Rough figures, taken from calculations and perturbed at random

1. anatase TiO2 (I41/amd, no. 141), sulfur diffusing interstitially, charge state +2: approximate DFT-r2SCAN E_m (3D) 1.05 eV
2. SiO2 (P3221), K migration by the interstitial mechanism, α-quartz, charge +1: approximate DFT-r2SCAN migration energy along [0 0 1] 0.18 eV
3. sapphire (Al2O3), aluminum–oxygen divacancy: approximate DFT-HSE06 (-/2-) charge transition level above the VBM 5.39 eV
4. zinc-blende ZnSe (F-43m, no. 216), lanthanum diffusing interstitially, charge state +3: approximate DFT-r2SCAN E_m (3D) 0.28 eV